{"compound": "ErCuS2", "space_group": "Pnma", "system": "Ni on Cu's site", "method": "ML-DD-RSH-CAM", "remark": "further charges may be stable; 4f levels left out", "transition level above valence band (+1/0) [eV]": 1.51}
{"compound": "trigonal CuMgCoO3", "space_group": "P3m1", "system": "Ir on the Co site (Ir_Co)", "method": "ML-DFT-HSE06", "remark": "further charges may be stable", "transition level above valence band (+1/0) [eV]": 0.98}
{"compound": "hexagonal AcCl3", "space_group": "P63/m", "system": "Zr on the Ac site (Zr_Ac)", "method": "ML-r²SCAN+rVV10 with HSE06 band edges", "remark": "further charges may be stable", "transition level above valence band (+1/0) [eV]": 3.42}
{"compound": "MgSiN2", "space_group": "Pna21", "system": "N vacancy", "method": "ML-DD-RSH-CAM", "remark": "further charges may be stable", "transition level above valence band (+1/0) [eV]": 4.41}